Surrogate-model predictions

Task: estimate the surrogate HSE06 hybrid DFT result for magnesium at a substitutional site complexed with interstitial nitrogen (Mg_C–N_i) in cubic diamond (C) (remark: shallow levels aren't counted).
Answer: transition level above valence band (+1/0) 1.66 eV

Q: What does ML-estimated HSE06 hybrid DFT give for beryllium-site silicon complexed with interstitial chromium (Si_Be–Cr_i) in wurtzite BeO (remark: shallow levels aren't counted)?
A: The transition level above valence band (-3/-4) is 9.38 eV.

Task: estimate the ML-HSE06 hybrid DFT result for gallium-site tungsten complexed with interstitial sodium (W_Ga–Na_i) in wurtzite GaN (P63mc) (remark: shallow levels aren't counted).
Answer: transition level above valence band (+4/+3) 0.73 eV

Q: What does ML-estimated HSE06 hybrid DFT give for tin-site beryllium complexed with tin-site titanium (Be_Sn–Ti_Sn) in romarchite (OSn) (remark: shallow levels aren't counted)?
A: The transition level above valence band (0/-1) is 0.53 eV.

Task: estimate the ML-estimated HSE06 hybrid DFT result for arsenic at a substitutional site complexed with palladium at a substitutional site (As_Si–Pd_Si) in diamond cubic Si (remark: shallow levels aren't counted).
Answer: transition level above valence band (0/-1) 1.02 eV

Task: estimate the ML-estimated HSE06 hybrid DFT result for silicon-site barium complexed with a vacant silicon site (Ba_Si–Vac_Si) in alpha-quartz O2Si (remark: shallow levels aren't counted).
Answer: transition level above valence band (0/-1) 3 eV

Q: What does ML-predicted HSE06 hybrid DFT give for indium-site molybdenum complexed with a vacant oxygen site (Mo_In–Vac_O) in c-In2O3 (remark: shallow levels aren't counted)?
A: The transition level above valence band (+5/+4) is 0.98 eV.

Q: What does ML-predicted HSE06 hybrid DFT give for oxygen-site chlorine complexed with interstitial copper (Cl_O–Cu_i) in α-Al2O3 (remark: shallow levels aren't counted)?
A: The transition level above valence band (+2/0) is 6.59 eV.